{"formula": "Sr2C12HF", "sg": "P-6m2", "xc": "ML-DFT (r2SCAN)", "energy of formation [eV per atom]": -0.49}
{"formula": "Rb5CuO2(CO3)", "sg": "Pmm2", "case": "at T = 300 K", "xc": "ML-DFT (r2SCAN)", "isotopically pure lattice thermal conductivity [W/(m K)]": 0.72}
{"formula": "SrEuVTe2Br2", "sg": "Cmce", "xc": "ML-r2SCAN+U", "energy of formation [eV per atom]": -1.71}
{"formula": "ordered ZnIn2Si0.5Ge0.5P4", "sg": "Cm", "xc": "ML-DFT (r2SCAN)", "bulk modulus [GPa]": 76}
{"formula": "Y2TiO5", "sg": "Pnma", "case": "Mn on Y's site", "xc": "ML-r2SCAN with HSE06 band edges", "remark": "further charges may be stable", "transition level above valence band (+1/0) [eV]": 1.65}
{"formula": "β-Al1.25Ga0.75O3/β-Ga2O3 on β-AlIn0.25Ga0.75O3(001)", "xc": "an ML model of a dielectric-dependent hybrid + SOC", "remark": "this method failed a lab check", "hole barrier from the first layer into the second [eV]": -0.18}
{"formula": "HfBe2C2(10-11) surface", "sg": "P-3m1", "xc": "ML-DFT (r2SCAN)", "surface energy [J/m²]": 1.79}
{"formula": "ordered LaZr0.5Ti0.5MnN3", "sg": "P-1", "xc": "ML-DFT (r2SCAN)", "energy of formation [eV per atom]": -1.38}